Estimates from a network trained on simulations for real and hypothetical materials (not first-principles results):

With ML-DFT (r2SCAN), we obtain for a neutral Rh vacancy in Rh2TiSi (Fm-3m) (at the Rh-rich extreme) a change of net moment of -0.67 μB.